Machine-learning estimates (not first-principles results).

formula; symmetry; system; theory; remark; result
barium sulfide; Fm-3m, No. 225; iodine atom occupying a sulfur lattice site (I_S); ML-hybrid DFT (HSE06); further charges may be stable; (+/0) CTL below the CBM 0.0 eV
O2SbZn; P4/nmm, No. 129; -; ML-DFT (r2SCAN); -; energy of cohesion 3.7 eV/atom
ordered Ba0.75Sr0.25Sc2; P3m1, No. 156; -; ML-DFT (r2SCAN); -; interband contribution to ε2 at 2 eV 15
ScIr5In7; I422; -; ML-DFT (r2SCAN); -; electronic density of states at the Fermi level N(EF) 0.51 per eV per atom
Mg2Ru3Si; R-3m; -; ML-DFT (r2SCAN); -; stiffness coefficient c13 110 GPa
Nb3Rh2Br3; P4mm; -; ML-DFT (r2SCAN); -; volume 22 Å³/atom
Cu2O22Si4Sn3Zr3; P-1, No. 2; -; ML-r²SCAN shifted to the HSE06 gap; -; theoretical maximum power conversion efficiency of a 0.5 μm thick solar cell from direct absorption 0 %
HfO6SeZn; P-31c, No. 163; -; ML-hybrid DFT (HSE06); -; estimated direct band gap 3.9 eV
CaS2Se2SnTl2; I-42m, No. 121; -; ML-r²SCAN+rVV10 shifted to the HSE06 gap; -; theoretical maximum power conversion efficiency of a 0.5 μm thick solar cell from direct absorption 10 %
Mo7Sb2Te2; Imm2, No. 44; -; ML-r²SCAN+rVV10; -; energy of cohesion 4.8 eV/atom
F7NbSr; P2_1/m, No. 11; -; ML-DFT (r2SCAN); -; T_Debye 367 K
B5Na2Ni4; Fmmm, No. 69; -; ML-DFT-PBEsol; -; Young's modulus 150 GPa
La9Mg4Sc3Si4; Cmcm, No. 63; -; ML-DFT (r2SCAN); -; widest gap in the phonon density of states 20 cm^-1
OsTe3; Pnma, No. 62; -; ML-DFT (r2SCAN); -; ħω_p,min 0.9 eV
PbPt4Zn2Zr; P4/mmm, No. 123; -; ML-DFT (r2SCAN); -; total DOS at the Fermi energy calculated with SOC 0.30 per eV per atom
Hg2SiTe4; I-4, No. 82; -; ML-r²SCAN+rVV10; -; hole effective mass along c 0.5 m_0